formula & theory & remark & static dielectric constant \\
\hline
amorphous Hf65Ge23Al12 oxide & ML-DFT-r2SCAN & a learned potential made the glass & 14.9 \\
zirconium silicon oxynitride glass (Zr0.59Si0.41O1.217N0.522) & ML-DFT-r2SCAN & a learned potential made the glass & 16.9 \\
Hf0.46Sr0.42B0.12O1.52 glass & ML-DFT-r2SCAN & a learned potential made the glass & 14.0 \\
amorphous Zn53Sn25Al22 oxide & ML-DFT-r2SCAN & a learned potential made the glass & 12.7 \\
Al0.92Ge0.08Ox glass & ML-DFT-r2SCAN & a learned potential made the glass & 8.8 \\
BAlOx glass (B:Al = 66:34) & ML-DFT-r2SCAN & a learned potential made the glass & 4.78 \\
Sn0.56Si0.35Zn0.09O1.91 glass & ML-DFT-r2SCAN & a learned potential made the glass & 10.1 \\
Sn0.49Zn0.31Si0.2O1.69 glass & ML-DFT-r2SCAN & a learned potential made the glass & 12.1 \\
amorphous Cr91Al9 oxynitride with 66% N & ML-DFT-r2SCAN & a learned potential made the glass & 18.2 \\
Zn0.58Hf0.42O1.42 glass & ML-DFT-r2SCAN & a learned potential made the glass & 16.5 \\
amorphous Al95Si5 oxide & ML-DFT-r2SCAN & a learned potential made the glass & 8.3 \\
S0.59Si0.41 glass & ML-DFT-r2SCAN & a learned potential made the glass & 5.44 \\